A fitted model's guesses (not simulated directly):

Calculations on Nd2SbIrO8 (space group Cmmm, no. 65) (at T = 300 K) with ML-DFT-r2SCAN yield a lattice thermal conductivity in 100 nm grains of 6.3 W/(m K).
Calculations on Tl2ZrSnS4 (space group C2/c, no. 15) (at T = 300 K) with ML-DFT-r2SCAN yield a lattice thermal conductivity in 100 nm grains of 0.63 W/(m K).
With ML-DFT-r2SCAN, we obtain for CaSnO3 (calcium stannate) (space group R3c, no. 161) (at T = 300 K) a lattice thermal conductivity in 100 nm grains of 6.9 W/(m K).
Calculations on Ac3TaSe5S9 (space group P2_1/m, no. 11) (at T = 300 K) with ML-r2SCAN+rVV10 yield a lattice thermal conductivity in 100 nm grains of 0.77 W/(m K).